Output of a DFT surrogate for known or invented materials (not calculations)

We ran ML-r2SCAN+rVV10 and r2SCAN on SnH₁₆C₁₃Se₇S₅ (space group P4₂/mnm, #136) and found that its ν of the strongest IR band is 1189 cm⁻¹.
We ran ML-r2SCAN+U and PBEsol+U on CaLuCo₃O₉ (space group P2₁/c, #14) and found that its ν of the strongest IR band is 540 cm⁻¹.
When SrCaAsF (space group R3m, #160) is calculated with ML-r2SCAN, the ν of the strongest IR band is 227 cm⁻¹.
When Nd4Y2MoRu2O12 (space group Cm) is calculated with ML-r2SCAN+U and PBEsol+U, the ν of the strongest IR band is 394 cm⁻¹.
When NaInF4 (space group Pbcn) is calculated with ML-r2SCAN, the ν of the strongest IR band is 426 cm⁻¹.
We ran ML-r2SCAN+rVV10 and r2SCAN on SrYAgS₂Se (space group Cmcm, #63) and found that its ν of the strongest IR band is 159 cm⁻¹.
We ran ML-r2SCAN on KRb₂PS₄ (space group R3̄c, #167) and found that its ν of the strongest IR band is 510 cm⁻¹.
We ran ML-r2SCAN on Sc2TaNbO8 (space group C2/c) and found that its ν of the strongest IR band is 444 cm⁻¹.